Estimates, from a fitted model

compound | ML-estimated band gap [electronvolts]
V0.92Ti0.08S2 | 0.53
RbTbZnTe3 | 1.73
Sn4LiSc5Te12 [P-421c] | 0.46
CaTa9Na2N3O20 | 3.08
BaLa3AgGe2Se10 | 1.80
La0.34Bi1.66S3 | 0.87
CuBr1.2F0.8 | 2.01
Na2Ca2S3 [C2/c, #15] | 3.86
Sn0.9025Si0.0475In0.04Al0.04Te | 0.42
ZrS1.81Te0.19 | 1.07
Ag2CdSiSe4 | 2.01
V2Cr2O7 | 1.50
PbSe0.88S0.12 | 0.22
CaBa3ZnO5 | 4.18
BeGeAs2 | 1.44
Rb2KYI6 | 3.70
TlCoPO4 | 3.58
Si0.54Ga0.46 | 0.90
NdAgS2 | 2.15
Ga2Fe(PO4)3 | 3.21
Al0.09Ga0.91As | 1.52
PrH6C5O7 [P-1, #2] | 4.77
H2PbC2O2Si2Cl2 [P212121, #19] | 3.65
Zn0.84Be0.04Mg0.12Se0.9Te0.1 | 2.66
GaSb0.92Bi0.08 | 0.49
SrCoSeO | 1.49
Cu1.88Ni0.12O [Pn-3m, #224] | 2.37
SnAlSbO4 | 2.79
NaInS1.82Se0.18 | 2.84
Nd0.995La0.005PO4 [I41/amd, #141] | 7.93
SrSi7As10 [P1, #1] | 1.13
Na2In2SnS6 | 2.65